Approximate values: calculated results with some random noise added.

Based on approximate r2SCAN+rVV10 with HSE06 band edges, the electron barrier from the lower sheet into the upper for 1L-SnSe2/1L-W0.75Mo0.25S2 is estimated at -1.4 eV.
The approximate r2SCAN+rVV10 with HSE06 band edges data give the electron barrier from the lower sheet into the upper for 1L-WSTe/1L-ZrS2 (remark: unreliable, as it has next to no gap) as 1.41 eV.
The predicted electron barrier from the lower sheet into the upper for 1L-HfSSe/1L-WSTe (remark: unreliable, as it has next to no gap), using approximate r2SCAN+rVV10 with HSE06 band edges, is -1.18 eV.
For a system consisting of 1L-phosphorene/1L-TiNBr (remark: unreliable, as it has next to no gap), the approximate r2SCAN+rVV10 with HSE06 band edges electron barrier from the lower sheet into the upper is 0.62 eV.
